Neural-network predictions for real and hypothetical materials (not first-principles results).

formula, symmetry, theory, remark, result
"amorphous HfO2 covered by HfPt, with 4.5 interfacial O atoms per nm²", -, ML-DFT-r2SCAN, a learned potential made the glass, unrelaxed work of separation 4.23 J/m²
Ta3S4, P42/mnm, ML-r2SCAN+rVV10, -, predicted band gap 0.00 eV